Surrogate-model predictions

- Fm-3m Cu(100) on top of Fd-3m MgSc2S4(100): ML-predicted r²SCAN+rVV10 (remark: this method failed a lab check: work of separation) work of separation 1.19 J/m²
- Pm-3n V3Ge(100) on top of Fddd TiSi2(111): ML-predicted r²SCAN+rVV10 work of separation 3.79 J/m²